Estimates for ideal, clean interfaces

{"formula": "Rb2TeCl6(110) grown on ferroelectric orthorhombic ZrO2(110)", "xc": "ML-predicted r2SCAN+rVV10", "work of separation W_sep [J/m²]": 0.43}
{"formula": "C2/m HgCdO2(11-1) on P212121 ZnO2H2(001)", "xc": "ML-predicted r2SCAN+rVV10", "work of separation W_sep [J/m²]": 0.97}
{"formula": "Sr(111) coating on TiSi(210) (FeB type)", "xc": "ML-predicted r2SCAN+rVV10", "remark": "this method has passed no lab check, and failed one on pairs that react", "work of separation W_sep [J/m²]": 1.66}
{"formula": "GaF3(01-12) grown on Fe2O3(10-11)", "xc": "ML-predicted r2SCAN+rVV10", "work of separation W_sep [J/m²]": 1.44}